Estimates for ideal, clean interfaces

| crystal | method | remark | result |
|---|---|---|---|
| hexagonal LaCu<sub>2</sub>(10-11)/cubic KMgF<sub>3</sub>(100) | estimated r2SCAN+rVV10 | this method failed a lab check: work of separation | separation work 0.85 J m⁻² |
| hexagonal Mg(10-10)/tetragonal HgI<sub>2</sub>(001) | estimated r2SCAN+rVV10 | this method failed a lab check: work of separation | separation work 0.98 J m⁻² |
| Ag(111) on LiYF4(112) (scheelite structure) | estimated r2SCAN+rVV10 | this method failed a lab check: a work of adhesion's change between two substrates | ideal work of separation (W<sub>sep</sub>) 0.37 J m⁻² |
| tetragonal ZnF<sub>2</sub>(110)/MoSi2-type OsAl<sub>2</sub>(001) | estimated r2SCAN+rVV10 | - | separation work 1.52 J m⁻² |
| orthorhombic BaPd(010)/rhombohedral Bi<sub>2</sub>Te<sub>3</sub>(0001) | estimated r2SCAN+rVV10 | this method failed a lab check: work of separation | separation work 1.01 J m⁻² |
| hexagonal Dy(10-10)/hexagonal Hf<sub>3</sub>Al<sub>3</sub>C<sub>5</sub>(0001) | estimated r2SCAN+rVV10 | - | separation work 2.86 J m⁻² |
| cubic TbHg(111)/orthorhombic YAlO<sub>3</sub>(110) | estimated r2SCAN+rVV10 | this method failed a lab check: work of separation | separation work 1.89 J m⁻² |
| rhombohedral Ni<sub>3</sub>S<sub>2</sub>(01-12)/hexagonal Zr(0001) | estimated r2SCAN+rVV10 | - | separation work 3.88 J m⁻² |
| A15 Nb<sub>3</sub>Te(111)/cubic ZrO<sub>2</sub>(111) | estimated r2SCAN+rVV10 | this method failed a lab check: work of separation | separation work 1.87 J m⁻² |
| hexagonal TaB<sub>2</sub>(10-11)/tetragonal AgInSe<sub>2</sub>(110) | estimated r2SCAN+rVV10 | this method failed a lab check: work of separation | separation work 1.14 J m⁻² |
| hexagonal Cd(0001)/orthorhombic W<sub>2</sub>C(010) | estimated r2SCAN+rVV10 | - | separation work 2.32 J m⁻² |
| cubic LaRh<sub>2</sub>(110)/hexagonal Mg(10-10) | estimated r2SCAN+rVV10 | - | separation work 2.49 J m⁻² |
| I4/mcm Mo2B(101) on P42/mnm MoO2(101) | estimated r2SCAN+rVV10 | - | separation work 3.49 J m⁻² |
| P42/mnm MnF2(101) on P41212 TeO2(101) | estimated r2SCAN+rVV10 | - | separation work 0.58 J m⁻² |
| hexagonal Nb<sub>3</sub>Se<sub>4</sub>(10-10)/orthorhombic Zr<sub>2</sub>Se(110) | estimated r2SCAN+rVV10 | - | separation work 2 J m⁻² |
| rhombohedral Bi<sub>4</sub>Se<sub>3</sub>(0001)/cubic Ba<sub>3</sub>SnO(111) | estimated r2SCAN+rVV10 | - | separation work 1.31 J m⁻² |
| cubic PtAl(110)/monoclinic Nb<sub>2</sub>Se(001) | estimated r2SCAN+rVV10 | - | separation work 1.64 J m⁻² |
| B2 ErMg(100)/hexagonal Ru(10-10) | estimated r2SCAN+rVV10 | - | separation work 4.1 J m⁻² |
| I4/mmm TiH2(101) on Pnma NiSi(011) | estimated r2SCAN+rVV10 | - | separation work 2.37 J m⁻² |
| Pm-3m Cu3Au(100) on Im-3m Ta(110) | estimated r2SCAN+rVV10 | - | separation work 4.17 J m⁻² |
| bcc Mo(110)/hexagonal Ti<sub>2</sub>GaC(10-10) | estimated r2SCAN+rVV10 | - | separation work 3.09 J m⁻² |
| monoclinic Nb<sub>2</sub>O<sub>5</sub>(100)/tetragonal CdAs<sub>2</sub>(110) | estimated r2SCAN+rVV10 | - | separation work 0.76 J m⁻² |
| R-3m RbLaS2(10-11) on top of R-3c AlF3(11-20) | estimated r2SCAN+rVV10 | - | separation work 0.93 J m⁻² |
| P-31m Ta2N(0001) on Fm-3m Ni(111) | estimated r2SCAN+rVV10 | - | separation work 5.66 J m⁻² |
| TiAl(101) on TiO2-terminated BaTiO<sub>3</sub>(001) | estimated r2SCAN+rVV10 | this method failed a lab check: a work of adhesion's change between two substrates | ideal work of separation (W<sub>sep</sub>) 2.32 J m⁻² |
| hexagonal InN(10-10)/tetragonal SrO<sub>2</sub>(001) | estimated r2SCAN+rVV10 | - | separation work 0.83 J m⁻² |
| Pmmn Cu3Sn(100) on P63/mmc NbSe2(0001) | estimated r2SCAN+rVV10 | - | separation work 0.93 J m⁻² |
| P63/mmc Zn(0001) on Pnma SnS(100) | estimated r2SCAN+rVV10 | this method failed a lab check: work of separation | separation work 0.58 J m⁻² |
| trigonal Sb<sub>2</sub>Te(0001)/orthorhombic Nb<sub>2</sub>B<sub>3</sub>(010) | estimated r2SCAN+rVV10 | - | separation work 2.03 J m⁻² |
| hexagonal La(0001)/trigonal Ta<sub>2</sub>C(10-10) | estimated r2SCAN+rVV10 | - | separation work 3.96 J m⁻² |
| hexagonal Hf<sub>5</sub>Si<sub>3</sub>(10-10)/orthorhombic LaFeO<sub>3</sub>(100) | estimated r2SCAN+rVV10 | this method failed a lab check: work of separation | separation work 3.12 J m⁻² |
| Fm-3m Li2Se(111) on P42/nmc ZrO2(100) | estimated r2SCAN+rVV10 | - | separation work 1.25 J m⁻² |